(100)-oriented MnO8Ta2Zn2 surface (C2/c, no. 15) by ML-RPBE -> E_ad of O using RPBE 2.2 eV
(31-1)-oriented LiOH·H2O surface (C2/m, no. 12) by an ML model of the study of adsorption in HSE06+D4 (starting from r2SCAN's structures) -> energy of adsorption of H2O from the D4-corrected HSE06 hybrid functional -0.8 eV
Ta4SiB4 (P-4m2), (001) surface by ML-RPBE -> E_ad of O using RPBE -0.7 eV
(117)-oriented Al2LaZn10 surface (Fmmm, no. 69) by ML-RPBE -> E_ad of N using RPBE -0.4 eV
(10-1)-oriented Ce2In5Pd4 surface (P2_1/m, no. 11) by ML-r²SCAN -> *COOH adsorption energy ΔE from r2SCAN -1.6 eV
(10-14)-oriented C2W surface (R-3m, no. 166) by ML-RPBE -> E_ad of H using RPBE -0.6 eV
(11-21)-oriented BaPtZn surface (P-6m2, no. 187) by ML-RPBE -> RPBE adsorption energy of OH -1.1 eV
(0001)-oriented C2NaS2TiVZr surface (R3m, no. 160) by ML-RPBE -> E_ad of N using RPBE 1.8 eV